Sb (0001)/RuO2 (100) interface | ML-r2SCAN+rVV10 (remark: this method failed a lab check) | work of separation (WoS) 0.81 J m-2